Estimated by a model fitted to DFT

1. ditantalum boride (101) (I4/mcm)/Gd₂BiO₂(103) (I4/mmm) stack: ML-r2SCAN+rVV10 work of separation W_sep 2.69 J m-2
2. P6/mmm YbSi2(10-11) on Pm-3m HoHg(110): ML-r2SCAN+rVV10 work of separation W_sep 1.96 J m-2
3. Co₂FeAl(111) (Fm-3m)/indium(001) (I4/mmm) stack: ML-r2SCAN+rVV10 work of separation W_sep 2.49 J m-2
4. Ni₃Sn₄(001) (C2/m)/HfRu(100) (Pm-3m) stack: ML-r2SCAN+rVV10 work of separation W_sep 3.46 J m-2